We used a machine-learned model to estimate what the named method would give for every value below; these are not calculations or measurements. Some random noise has been added.

Surrogate HSE06 puts the binding energy (positive if they attract) (between neutral defects) for interstitial Co next to interstitial Fe in HfSiO4 (I41/amd) at 0.5 eV.
The binding energy (positive if they attract) (between neutral defects) that surrogate HSE06 assigns to the Li_i-Al_i associate in rutile GeO2 is -0.04 eV.
[surrogate HSE06] The complex binding energy for neutral pair from neutral constituents (positive = bound) for the complex formed by a Ba-on-In substitution and a Zn-on-In substitution in zinc-blende InP is 0.5 eV.
The predicted pairing energy (isolated defects minus complex) for neutral defects for the Te_C–B_Si complex in 4H-SiC, using surrogate HSE06, is 4.7 eV.
If you need the pair binding energy (neutral pair from neutral constituents, energy released on pairing) for the vacancy–Pd complex (V_{Si}–Pdᵢ) in sinoite (Si₂N₂O), surrogate HSE06 gives about 7.5 eV.
